README: all listed values are machine-learned estimates of what the stated method would give and should not be cited as calculations or measurements. Some random noise has been added.

The predicted segregation energy (final minus initial energy as the dopant leaves the semiconductor interior for the best interface site) for an interstitial vanadium atom at the interface of Re (hcp) on SiGe(001) (remark: an idealized interface), using ML-predicted r2SCAN, is -2.3 eV.
The impurity-modified work of separation for an interface holding F at a coverage of 1/4 ML between Co(0001) and baddeleyite-type HfO2(111) (remark: not checked against measurements), according to ML-predicted r2SCAN, is 1.2 J/m2.
Result for Ba substituting for B as a nearest neighbour of Ni at a site normally held by B in bulk hexagonal BN, ML-predicted HSE06 level, binding energy (separated minus paired, all defects neutral): about 1.9 eV.
We report the ML-predicted HSE06 association energy (energy released on pairing, with all species neutral) for substitutional Pt and Li at an interstitial site in adjacent positions in the germanium lattice as about 1.46 eV.
The ML-predicted r2SCAN result for the dopant segregation energy (positive if the dopant prefers the semiconductor interior to every interface site) of a single Ga atom replacing Si at the interface between amorphous Dy0.6Hf0.4O1.7 and SiGe3(001) (remark: an idealized interface; a learned potential made the glass) is -0.5 eV.
[ML-predicted r2SCAN] The interfacial segregation energy for a substitutional N atom at the interface of Si(111) with an overlayer of VN (remark: an idealized interface) is about -1.73 eV.
In the ML-predicted r2SCAN description of a single Cu interstitial at the Si(001) face beneath a layer of Pt2Ge (remark: an idealized interface), the segregation energy is about -1.8 eV.
According to ML-predicted HSE06, the complex binding energy (sum of the two neutral formation energies minus that of the neutral pair) for substitutional Pd on the B site in the first coordination shell of Li at an interstitial site in BAs (F-43m) equals 1.04 eV.
Turning to interstitial Au at an interface site in the Yb/Si(001) stack (remark: an idealized interface), the ML-predicted r2SCAN best-site segregation energy (interface minus semiconductor interior) amounts to -4.05 eV.
ML-predicted r2SCAN+rVV10 | Ni(111) on N-ended ε-Fe2N-type Ta2N(11-21) with a sheet density of 1.2e15 Al atoms per cm² between them (remark: this method has passed no lab check, and failed one on pairs that react) | work of adhesion (energy per area to part the interface into relaxed surfaces, leaving the impurity where the energy is lower) | 2.6 J/m2
